Sr(001) on B-ended ZrB2(0001) (aluminium diboride structure)
functional: ML-r²SCAN+rVV10
remark: this method failed a lab check
equilibrium contact angle: 0 °

Sb(0001)/InTaO₄(−111) interface
functional: ML-r²SCAN+rVV10
remark: this method failed a lab check
equilibrium contact angle: 69 °

K(110)/HfGeO₄(112) interface
functional: ML-r²SCAN+rVV10
remark: this method failed a lab check
equilibrium contact angle: 0 °

Cr(110)/WSi₂(101) interface
functional: ML-r²SCAN+rVV10
remark: this method failed a lab check
equilibrium contact angle: 70 °

RuAl(110) on WB(110) (α-MoB structure)
functional: ML-r²SCAN+rVV10
remark: this method failed a lab check
equilibrium contact angle: 56 °

Cd(0001) on MgB-ended MgB2(10−14) (aluminium diboride structure)
functional: ML-r²SCAN+rVV10
remark: this method failed a lab check
equilibrium contact angle: 0 °

Ba(110)/WSi₂(101) interface
functional: ML-r²SCAN+rVV10
remark: this method failed a lab check
equilibrium contact angle: 0 °

Ru(0001)/Si₂N₂O(010) interface
functional: ML-r²SCAN+rVV10
remark: this method failed a lab check
equilibrium contact angle: 103 °